Compound & Space group & Method & Remark & Result \\
\hline
VWRhCa & I-4m2 & ML-r²SCAN & - & predicted electronic band gap 0.0 eV \\
Ir(001)/CrB-type NbB(111) & - & ML-r2SCAN+rVV10 & this method failed a lab check & work of interfacial separation per unit area 5.6 J/m^2 \\